To the reader: each result here is what a machine-learned model estimates the named functional would give, not a calculation or measurement. Some random noise has been added.

For the total binding energy (fully separated minus clustered, neutral charge states throughout) of a vacancy with one In and three Sb on neighbouring lattice sites in Si (Fd-3m), surrogate HSE06 yields 6.27 eV.
Based on surrogate HSE06, the trap binding energy (last interstitial only, all species neutral, positive if trapped) for the vacancy-centred GaV cluster in Si (Fd-3m) after capturing a single Pd interstitial is estimated at 3.78 eV.
For the Ti_Si substitutional defect as a nearest neighbour of the Au_i defect in Si, we find the surrogate HSE06 binding energy (cost of moving the two defects far apart, all species neutral) to be 2.8 eV.
Surrogate HSE06 predicts the binding energy for Sb occupying one Si site immediately neighbouring interstitial C in Si (remark: all defects neutral) to be about 0.86 eV.
Within the surrogate HSE06 approximation, the interstitial-to-cluster binding energy for germanium containing an extra B atom between lattice sites attached to a complex of one vacancy and one B on adjoining lattice sites (remark: all defects neutral) takes the value 5.68 eV.
Using surrogate HSE06, we find that the binding energy (cost of moving the two defects far apart, all species neutral) for the 1NN complex of an extra Fe atom between lattice sites with the Be-on-Ge substitution in Ge (Fd-3m) is about 1.9 eV.
The value we adopt for the surrogate HSE06 trap binding energy (last interstitial only, all species neutral, positive if trapped) of Nb at an interstitial site bound to the Zn4V cluster in Ge is 2.11 eV.
